crystal; symmetry; case; theory; remark; result
In0.1875Al0.625Ga0.1875N/In0.0625Al0.3125Ga0.625N heterostructure grown on GaN(0001); -; -; ML-HSE06 + spin-orbit coupling; this method failed a lab check; conduction band offset ΔE_c (positive if lower in the first layer) 0.01 eV
(11-2) Ni3Cu7Al4Hf3Y surface; Cm, no. 8; -; ML-DFT-r2SCAN; -; surface formation energy 1.93 J/m2
C4N4S3; P21/m, no. 11; C vacancy defect; ML-DFT-HSE06; further charges may be stable; (-1/0) acceptor level above the valence band 2.24 eV
C11H14FNO2; P21; -; ML-r²SCAN+rVV10; -; electron effective mass 6.3 m₀